Estimates, from a fitted model

Table. ML-estimated melting point [kelvin].
RbSe: 883
InPt: 1519
In9Ca26Ru8: 1062
TlInSb2Se7: 784
CdPt3: 1654
Au2O0.86N0.14: 994
Ga6P2Cl4: 797
Cs3Al2Cr2I15: 686